Crystal, Symmetry, Method, Remark, Estimated band gap [eV]
orthorhombic CsN2H5S2O6, No. 19, ML-GW (G0W0 from r²SCAN), -, 9.3
BaLa2NiO5, Immm, ML-HSE06 hybrid DFT, -, 3.4
monoclinic MnNpI6, No. 12, ML-HSE06 hybrid DFT, -, 1.8
Pb6Sr2HfSn2S13, P-1, ML-DD-RSH-CAM with spin-orbit coupling, -, 1.4
monoclinic Rb3Ta3O6(AlO3)2, No. 15, ML-HSE06 hybrid DFT, -, 5.3
orthorhombic SmSi15SbSN16O8, No. 19, ML-HSE06 hybrid DFT, 4f levels left out, 4.3
Sc4Hf2Ir3Ti3, P-4m2, ML-HSE06 hybrid DFT, -, 0.0
orthorhombic FeScSe3, No. 36, ML-HSE06 hybrid DFT, -, 1.2
monoclinic Tl2In6Te7Se, No. 8, ML-HSE06 hybrid DFT, -, 1.4
orthorhombic Cu3NbTe2O2, No. 35, ML-HSE06+D3, -, 1.5
orthorhombic NiMnO2, No. 55, ML-HSE06 hybrid DFT, -, 3.0
cubic Li2RhGe, No. 216, ML-HSE06 hybrid DFT, -, 0.0
orthorhombic K3AsS4, No. 62, ML-HSE06 hybrid DFT, -, 3.3
Rb8OI3Cl3, P-1, ML-HSE06 hybrid DFT, -, 2.8
rhombohedral HgMoSe2, No. 160, ML-HSE06 hybrid DFT, -, 0.9
cubic Mg6SmO8, No. 225, ML-HSE06 hybrid DFT, 4f levels left out, 0.0
tetragonal Pr6VSeO12, No. 142, ML-HSE06 hybrid DFT, 4f levels left out, 2.1
tetragonal ZnGa2Al9, No. 123, ML-HSE06 hybrid DFT, -, 0.0
trigonal Sr10AgO2(NbO4)6, No. 147, ML-HSE06 hybrid DFT, -, 1.7
Na2CeAg2S4, C2/m, ML-HSE06 hybrid DFT, -, 1.5
SrGa2HfN4, P3121, ML-HSE06 hybrid DFT, -, 3.3
monoclinic Ti4NbN5, No. 12, ML-HSE06 hybrid DFT, -, 0.0
tetragonal KBC2O6, No. 122, ML-HSE06 hybrid DFT, -, 7.7
tetragonal KZn2GaSe4, No. 121, ML-HSE06 hybrid DFT, -, 2.4